Output of a DFT surrogate for materials that may not exist (not simulated directly):

AgBi5Nb4O18 [Cm], (11-1) surface / an ML model of the study of adsorption in HSE06 (starting from r²SCAN+rVV10's structures) / HSE06 adsorption energy of O 2.99 eV
KCsBi4(010) surface [Cmcm] / an ML model of the study of adsorption in HSE06 (starting from r²SCAN's structures) / energy of adsorption of CO from the Heyd–Scuseria–Ernzerhof (HSE06) functional -0.08 eV
ScRh3Si(100) surface [Pm-3m] / ML-RPBE / nitrogen adsorption energy calculated with the RPBE functional -0.46 eV
Mg2Al2Zn7S12(11-20) surface [R3c] / an ML model of the study of adsorption in HSE06 (starting from r²SCAN's structures) / HSE06 adsorption energy of H 1.12 eV
LuTi2Si6 [Cmcm], (110) surface / an ML model of the study of adsorption in HSE06 (starting from r²SCAN's structures) / energy of adsorption of OH from the Heyd–Scuseria–Ernzerhof (HSE06) functional -1.54 eV
Ga4Fe8Re9W3(100) surface [P4mm] / ML-RPBE / hydrogen adsorption energy calculated with the RPBE functional -0.64 eV
Ti3GaNi3Pd(113) surface [P4/mmm] / ML-r²SCAN / DFT-r2SCAN adsorption energy of atomic hydrogen -0.94 eV
BaAl2Te2Se2 [Cccm], (011) surface / ML-RPBE / carbon adsorption energy calculated with the RPBE functional 4.36 eV
Ti3Be7Si2(2-1-12) surface [P312] / ML-r²SCAN / DFT-r2SCAN adsorption energy of atomic nitrogen -2.79 eV
LiZn4P11(311) surface [F-43m] / ML-RPBE / CO adsorption energy (RPBE) -0.52 eV
CuAg9(001) surface [Pmmm] / ML-r²SCAN / DFT-r2SCAN adsorption energy of atomic hydrogen 0.05 eV
RbC2AsH6Sn2(110) surface [C2/c] / an ML model of the study of adsorption in HSE06 (starting from r²SCAN's structures) / HSE06 adsorption energy of Cl -0.47 eV
Fe5Hf2Si(001) surface [I4/mmm] / ML-RPBE / hydrogen adsorption energy calculated with the RPBE functional -0.61 eV
Ni4RhSb [Pnma], (110) surface / ML-RPBE / CO adsorption energy (RPBE) -1.72 eV
Mo3OSe3 [R-3], (10-11) surface / ML-RPBE / hydrogen adsorption energy calculated with the RPBE functional -0.22 eV
SrHf2ZrTaTi5N9 [R3m], (01-18) surface / an ML model of the study of adsorption in HSE06+D4 (starting from r²SCAN's structures) / energy of adsorption of hydrogen from D4-corrected HSE06 -0.93 eV